Learned estimates of DFT results for real and hypothetical materials (not first-principles results):

ML-DFT-r2SCAN run on VIr14Ge [Cmmm] finished: plasma frequency = 4.75 eV
ML-r²SCAN+rVV10 run on InSiTe3 [P63/mcm], (11-21) surface finished: ionization potential (IP) = 5.32 eV
ML-r²SCAN, quasi-harmonic to first order run on triclinic SrMg2Si2O7 [P-1] finished: αV/3 at room temperature (r2SCAN) = 10.1 ppm/K
ML-r²SCAN+rVV10 run on orthorhombic rubidium sodium aluminum arsenide (Rb2NaAlAs2) [Ibam] finished: mh* = 1.42 m_e
ML-r²SCAN+rVV10 run on rhombohedral CaCdSbI [R-3m], at 300 K finished: isotopically pure lattice thermal conductivity = 1.31 W/m·K
an ML model of a dielectric-dependent hybrid + spin-orbit coupling run on β-Al0.75In0.5Ga0.75O3/β-In0.25Ga1.75O3 on β-Ga2O3(010) (remark: this method failed a lab check) finished: band offset VBM(β-Al0.75In0.5Ga0.75O3) − VBM(β-In0.25Ga1.75O3) = 0.08 eV
ML-DFT-HSE06 run on triclinic Ga2NiPSe5 [P1] finished: estimated Eg = 1.36 eV
ML-DFT-r2SCAN run on Si(001) contacted by RhPb2, with segregated Bi finished: specific interfacial energy = 0.37 J/m²
ML-DFT-r2SCAN run on monoclinic strontium molybdenum nitride (Sr3MoN2) [Pm] finished: estimated Eg = 0.00 eV
ML-DFT-r2SCAN run on monoclinic sodium gallium germanide (Na5GaGe2) [P21/m] finished: G-modulus = 11.7 GPa
ML-DFT-HSE06 run on trigonal SrMnTeO6 (0001) [P312], from the bulk band edges finished: ionization potential (IP) = 5.26 eV
ML-DFT-r2SCAN run on monoclinic intermetallic Ir3Sr [C2/m] finished: ΔEf = -0.23 eV per atom
ML-DFT-r2SCAN run on cubic intermetallic Nb3Pt (210) [Pm-3n] finished: work function φ = 4.14 eV
ML-r²SCAN+rVV10 run on monoclinic Cs2Zr3SnTe11Se [C2/m] finished: effective mass of electrons = 0.71 m_e
ML-r²SCAN+rVV10 run on rhombohedral Sr4P2IBr (21-34) [R-3m] finished: surface energy per unit area = 0.59 J/m²
ML-r²SCAN and r²SCAN+rVV10 run on monoclinic AgAlC2Te6 [C2] finished: high-frequency dielectric constant ε∞ = 11.1